Approximate values from a learned model for known or invented materials (not calculations)

film of V3Rh on 3C-SiC(001) by ML-r²SCAN with HSE06 band edges (remark: this method failed a lab check) -> electron barrier 0.43 eV